Machine-learning estimates, not calculations

surrogate HSE06 run on silicon, Ag-vacancy complex (V_Si–Ag_Si) finished: binding energy (positive if they attract) (Fermi level at mid-gap) = 3.18 eV
estimated HSE06 run on α-alumina [R-3c], vanadium interstitial defect adjacent to a Ti-on-Al substitution finished: binding energy (positive if they attract) (Ti_Al(+1) + vanadium_i(+3) → Ti_Al–vanadium_i(+4)) = -1.24 eV